Machine-learning estimates, not calculations

monoclinic HfO2 in P21/c, Cd on Hf's site next to interstitial N | surrogate HSE | E$_{b}$ for ($\mathrm{Cd_{Hf}}$-$\mathrm{N_{i}}$)$^{-}$ formed from $\mathrm{Cd_{Hf}}^{2-}$ + $\mathrm{N_{i}}^{+}$ (positive if bound) 1.22 eV
4H-CSi, Ru-vacancy pair (RuC–VC) | ML-estimated HSE | E$_{b}$ for ($\mathrm{Ru_{C}}$-$\mathrm{V_{C}}$)$^{2+}$ formed from $\mathrm{Ru_{C}}^{+}$ + $\mathrm{V_{C}}^{+}$ (positive if bound) 2.02 eV
GaN, Mn-Na pair ($\mathrm{Mn_{i}}$–$\mathrm{Na_{i}}$) | estimated HSE | E$_{b}$ for ($\mathrm{Mn_{i}}$-$\mathrm{Na_{i}}$)$^{+}$ formed from $\mathrm{Mn_{i}}^{0}$ + $\mathrm{Na_{i}}^{+}$ (positive if bound) 0.23 eV
alpha-quartz SiO2 in P3221, P on O's site next to interstitial Na | ML-HSE | E$_{b}$ for ($\mathrm{P_{O}}$-$\mathrm{Na_{i}}$)$^{2-}$ formed from $\mathrm{P_{O}}^{-}$ + $\mathrm{Na_{i}}^{-}$ (positive if bound) 0.33 eV
beta-Ga$_{2}$O$_{3}$, Ni-Li pair ($\mathrm{Ni_{Ga}}$–$\mathrm{Li_{i}}$) | ML-predicted HSE | E$_{b}$ for ($\mathrm{Ni_{Ga}}$-$\mathrm{Li_{i}}$)$^{+}$ formed from $\mathrm{Ni_{Ga}}^{0}$ + $\mathrm{Li_{i}}^{+}$ (positive if bound) 0.17 eV
wurtzite AlN in P63mc, vacancy of N next to interstitial C | ML-HSE | E$_{b}$ for p-type limit, E$_{F}$ = E$_{v}$ (positive if bound) -2.33 eV
molybdenite (MoS$_{2}$) in P6$_{3}$/mmc, No. 194, In-P pair (InMo–PS) | estimated HSE | E$_{b}$ for ($\mathrm{In_{Mo}}$-$\mathrm{P_{S}}$)$^{0}$ formed from $\mathrm{In_{Mo}}^{-}$ + $\mathrm{P_{S}}^{-}$ + 2 h⁺ (positive if bound) 0.36 eV
cubic In$_{2}$O$_{3}$, Ba-Se pair (BaIn–SeO) | ML-HSE | E$_{b}$ for ($\mathrm{Ba_{In}}$-$\mathrm{Se_{O}}$)$^{+}$ formed from $\mathrm{Ba_{In}}^{-}$ + $\mathrm{Se_{O}}^{2+}$ (positive if bound) 1.28 eV